Estimates, from a fitted model

Each compound, then its ML-estimated energy gap [eV]
Yb2Rb3F9 5.3
CI₇NiRb 1.6
CuO₁₂Sc₂Si₄ (P1̄, #2) 3.8
In₂K₂S₆Si (Cc, #9) 3.3
Pb₀.₉₄Ti₀.₀₆Cl₂ 3.7
Gd2Ag2GeS6 2.4
Br₃Rh 1.5
BaLa₄O₇ 5.0